# A fitted model's guesses for possibly hypothetical materials (not calculations)

Task: estimate the ML-r2SCAN result for monoclinic Sr₃VZn₆F₂ (P2/m).
Answer: shear modulus 24.1 GPa